# A fitted model's guesses (not first-principles results)

[ML-r2SCAN+rVV10] interface between Au (111) and N-terminated Ti3AlN (001) (remark: this method failed a lab check): work of separation = 2.62 J m-2
[ML-r2SCAN+rVV10] Pd(111) on O-ended PtCoO2(01−11) (delafossite structure) (remark: this method failed a lab check): work of separation = 2.31 J m-2
[ML-r2SCAN+rVV10] interface between CuPd (110) and Ta2Si (101) (remark: this method failed a lab check): work of separation = 4.19 J m-2
[ML-r2SCAN+rVV10] interface between In (101) and SrMoO4 (001) (remark: this method failed a lab check): work of separation = 0.37 J m-2
[ML-r2SCAN+rVV10] interface between CuAu (101) and V2C (110) (remark: this method failed a lab check): work of separation = 3.31 J m-2
[ML-r2SCAN+rVV10] TiN(001) on HfO2(001) (baddeleyite structure) (remark: this method failed a lab check): work of separation = 1.40 J m-2
[ML-r2SCAN+rVV10] interface between Ta (110) and Ti-terminated TiB2 (0001) (remark: this method failed a lab check): work of separation = 5.16 J m-2
[ML-r2SCAN+rVV10] interface between Pd (001) and RuO2 (100) (remark: this method failed a lab check): work of separation = 1.97 J m-2
[ML-r2SCAN+rVV10] interface between Pt3Sn (111) and YF3 (010) (remark: this method failed a lab check): work of separation = 0.40 J m-2
[ML-r2SCAN+rVV10] interface between RuAl (110) and YVO4 (100) (remark: this method failed a lab check): work of separation = 0.99 J m-2
[ML-r2SCAN+rVV10] interface between Cu3Au (111) and Hf-terminated SrHfO3 (101) (remark: this method failed a lab check): work of separation = 1.21 J m-2
[ML-r2SCAN+rVV10] interface between Ir (111) and VB (101) (remark: this method failed a lab check): work of separation = 5.01 J m-2
[ML-r2SCAN+rVV10] interface between Ta (110) and Li-terminated LiAlO2 (101) (remark: this method failed a lab check): work of separation = 1.28 J m-2
[ML-r2SCAN+rVV10] interface between CuPd (110) and C-terminated Ti3AlC (001) (remark: this method failed a lab check): work of separation = 3.67 J m-2
[ML-r2SCAN+rVV10] interface between Ta (110) and Al-terminated V2AlC (0001) (remark: this method failed a lab check): work of separation = 4.32 J m-2
[ML-r2SCAN+rVV10] Sb(0001) on Y2O3(110) (bixbyite structure) (remark: this method failed a lab check): work of separation = 0.46 J m-2